Estimates from a network trained on simulations for real and hypothetical materials:

With ML-r2SCAN+rVV10, we obtain for Te₀.₃₉As₀.₃₄Se₀.₂₇ glass (remark: a learned potential made the glass) an E_form of 0.1 eV atom⁻¹. Calculations on amorphous Ge61Te39 with ML-r2SCAN+rVV10 (remark: a learned potential made the glass) yield an E_form of 0.1 eV atom⁻¹. Calculations on Fe₀.₅₁P₀.₂₇W₀.₂₂ glass with ML-r2SCAN meta-GGA (remark: a learned potential made the glass) yield an E_form of -0.1 eV atom⁻¹. Calculations on Ti₀.₆₇Si₀.₁₇Ga₀.₁₆O₁.₉₂ glass with ML-r2SCAN+rVV10 (remark: a learned potential made the glass) yield an E_form of -3.0 eV atom⁻¹. With ML-r2SCAN+rVV10, we obtain for amorphous Se52La48 oxynitride with 39% N (remark: a learned potential made the glass) an E_form of -1.9 eV atom⁻¹. Calculations on Ge₀.₈₃Ga₀.₁₇O₁.₉₂ glass with ML-r2SCAN+rVV10 (remark: a learned potential made the glass) yield an E_form of -1.7 eV atom⁻¹. With ML-r2SCAN+rVV10, we obtain for Sn₀.₄₉Zn₀.₃₈Ge₀.₁₃O₁.₆₂ glass (remark: a learned potential made the glass) an E_form of -1.7 eV atom⁻¹. With ML-r2SCAN+rVV10, we obtain for Se₀.₃₄As₀.₃₁S₀.₂Ge₀.₁₅ glass (remark: a learned potential made the glass) an E_form of -0.1 eV atom⁻¹. Calculations on amorphous Sb48B30La22 oxynitride with 28% N with ML-r2SCAN+rVV10 (remark: a learned potential made the glass) yield an E_form of -2.0 eV atom⁻¹. Calculations on Ta₀.₅₉Ga₀.₂In₀.₁₅Sn₀.₀₆O₂.₁₂ glass with ML-r2SCAN+rVV10 (remark: a learned potential made the glass) yield an E_form of -2.7 eV atom⁻¹. Calculations on Ta₀.₆Sc₀.₄O₂.₁ glass with ML-r2SCAN+rVV10 (remark: a learned potential made the glass) yield an E_form of -3.3 eV atom⁻¹. Calculations on amorphous Ge34Si13W53 with ML-r2SCAN+rVV10 (remark: a learned potential made the glass) yield an E_form of 0.3 eV atom⁻¹. Calculations on amorphous Si81P14La5 oxide with ML-r2SCAN+rVV10 (remark: a learned potential made the glass) yield an E_form of -2.9 eV atom⁻¹. With ML-r2SCAN+rVV10, we obtain for Sn₀.₄₃Zr₀.₃₃Zn₀.₂₄O₁.₇₆ glass (remark: a learned potential made the glass) an E_form of -2.4 eV atom⁻¹. With ML-r2SCAN+rVV10, we obtain for Si₀.₆₁Ta₀.₃Ti₀.₀₉O₂.₁₅ glass (remark: a learned potential made the glass) an E_form of -3.0 eV atom⁻¹. Calculations on amorphous Zr74Te16Se10 oxide with ML-r2SCAN+rVV10 (remark: a learned potential made the glass) yield an E_form of -3.0 eV atom⁻¹. Calculations on amorphous Sn42In22Si22W14 oxide with ML-r2SCAN+rVV10 (remark: a learned potential made the glass) yield an E_form of -2.1 eV atom⁻¹. With ML-r2SCAN+rVV10, we obtain for carbon-hydrogen glass (64 at.% C and 36 at.% H, 2.146 g/cm3) (remark: a learned potential made the glass) an E_form of 0.2 eV atom⁻¹. Calculations on Mo₀.₆₁Mg₀.₂₂Ti₀.₁₇ glass with ML-r2SCAN meta-GGA (remark: a learned potential made the glass) yield an E_form of 0.3 eV atom⁻¹. With ML-r2SCAN+rVV10, we obtain for amorphous Y41Hf25Nb18Zr16 oxide (remark: a learned potential made the glass) an E_form of -3.6 eV atom⁻¹. Calculations on Ge₀.₆₃W₀.₂₃Ta₀.₀₉Bi₀.₀₅O₂.₂₅ glass with ML-r2SCAN+rVV10 (remark: a learned potential made the glass) yield an E_form of -1.9 eV atom⁻¹. With ML-r2SCAN+rVV10, we obtain for Se₀.₄₉As₀.₂₆Sb₀.₂₅ glass (remark: a learned potential made the glass) an E_form of -0.1 eV atom⁻¹. Calculations on Te₀.₅₉Pb₀.₂Al₀.₁₄Bi₀.₀₇O₁.₇ glass with ML-r2SCAN+rVV10 (remark: a learned potential made the glass) yield an E_form of -1.4 eV atom⁻¹. Calculations on Se₀.₅₃S₀.₂₅As₀.₂₂ glass with ML-r2SCAN+rVV10 (remark: a learned potential made the glass) yield an E_form of 0.0 eV atom⁻¹.